Surrogate-model predictions

At the ML-predicted hybrid DFT (HSE06) level, the (Be_Al + Na_i) complex in aluminum nitride (AlN) shows a binding energy of the complex (positive if bound) for neutral defects of 5.7 eV.
At the estimated hybrid DFT (HSE06) level, Mo on Hf's site next to Nb on Hf's site in monoclinic HfO2 (space group P21/c) shows a binding energy of the complex (positive if bound) for neutral defects of 0.05 eV.
According to estimated hybrid DFT (HSE06), the (Ga_Al + N_O) complex in α-Al2O3 (space group No. 167) has a binding energy of the complex (positive if bound) for (Ga_Al–N_O)^{×} from Ga_Al^{×} + N_O^{×} of 0.15 eV.
At the ML-estimated hybrid DFT (HSE06) level, the (Ag_Cd + Ni_i) complex in cadmium telluride (CdTe) shows a binding energy of the complex (positive if bound) for Fermi level in the middle of the gap of 0.29 eV.
According to ML-estimated hybrid DFT (HSE06), the (C_Ga + K_i) complex in gallium nitride (GaN) has a binding energy of the complex (positive if bound) for (C_Ga–K_i)^{×} from C_Ga^{•} + K_i^{•} + 2 e⁻ of 1.05 eV.
At the ML-predicted hybrid DFT (HSE06) level, the (As_O + Ga_Mg) complex in magnesium oxide (MgO) shows a binding energy of the complex (positive if bound) for neutral defects of 4.21 eV.
According to estimated hybrid DFT (HSE06), the (B_Si + Sc_Si) complex in β-Si3N4 has a binding energy of the complex (positive if bound) for neutral defects of 1.04 eV.
At the ML-predicted hybrid DFT (HSE06) level, Bi on Si's site next to interstitial Li in 3C-SiC (space group F-43m) shows a binding energy of the complex (positive if bound) for Fermi level in the middle of the gap of -0.36 eV.
At the ML-predicted hybrid DFT (HSE06) level, the (As_O + In_Zr) complex in monoclinic ZrO2 shows a binding energy of the complex (positive if bound) for Fermi level in the middle of the gap of 0.37 eV.
At the ML-hybrid DFT (HSE06) level, a defect pair of Ni in an interstitial position and vanadium in an interstitial position in Si shows a binding energy of the complex (positive if bound) for Fermi level at the conduction band minimum of 0.42 eV.
At the ML-estimated hybrid DFT (HSE06) level, the (Mn_Ga + F_i) complex in indium gallium zinc oxide (InGaZnO4) (space group No. 10) (an ordered alloy) shows a binding energy of the complex (positive if bound) for (Mn_Ga–F_i)′ from Mn_Ga^{×} + F_i′ of 0.28 eV.
According to ML-estimated hybrid DFT (HSE06), the (V_O + Fe_i) complex in hexagonal La2O3 (space group No. 164) has a binding energy of the complex (positive if bound) for (V_O–Fe_i)^{•} from V_O^{•} + Fe_i^{×} of 0.53 eV.